| Compound | Symmetry | Functional | E$_f$ [eV atom⁻¹] |
|---|---|---|---|
| AuRh$_2$Pt$_5$Ta$_{10}$La$_8$ | P4mm | ML-r2SCAN | -0.53 |
| Cd2TeS | R3m | ML-r2SCAN | -0.62 |
| aluminum orthotantalate (AlTaO$_4$) | P1 | ML-r2SCAN | -3.17 |
| PB3S6 | P-1 | ML-r2SCAN+rVV10 | -0.40 |
| CaTi4Sn3O12 | P21/m | ML-r2SCAN | -2.73 |
| MgNi2Al3 | P4/mmm | ML-r2SCAN | -0.40 |
| Rh$_2$PtOsCr$_2$O$_{12}$ | Cmmm | ML-r2SCANh | -1.40 |
| Be4AlAsS4 | Cmc21 | ML-HSE06 | -1.04 |